All values below are estimates from a machine-learned model of what the named method would give, not calculations or measurements. Some random noise has been added.

Surrogate r2SCAN dopant segregation energy for an extra Zr atom between lattice sites at the interface of Hf3Ge2 (U3Si2 type) on Ge(110) (remark: an idealized interface): -3.1 eV.
In the surrogate r2SCAN description of Sb on the Ge sublattice at the junction of Au and Ge(001) (remark: an idealized interface), the interfacial segregation energy is -1.29 eV.
According to surrogate r2SCAN, the interfacial dopant segregation energy for Zr at an interstitial site at the interface between CoSi and Ge(001) (remark: an idealized interface) equals -3.4 eV.
[surrogate r2SCAN] The interface segregation energy (lowest-energy interface site minus semiconductor bulk site) for the In_Si substitutional defect at the Si(110) face beneath a layer of TiAl (remark: an idealized interface) is -1.1 eV.
The value we adopt for the surrogate r2SCAN segregation energy per dopant atom of Sn occupying one Ge site at the buried interface of Ti5Si3 (Mn5Si3 type)-covered Ge(110) (remark: an idealized interface) is -0.3 eV.
Q: What is the surrogate r2SCAN interface segregation energy (referenced to the dopant inside the semiconductor, negative if the best interface site attracts it) for the Na_i defect at the interface of Si(001) with an overlayer of amorphous Zr0.9Y0.1O1.95 (remark: an idealized interface; a learned potential made the glass)? A: -2.7 eV.
The interfacial segregation energy obtained with surrogate r2SCAN for the Al/SiGe(001) heterointerface hosting the Sc interstitial (remark: an idealized interface) is -2.4 eV.
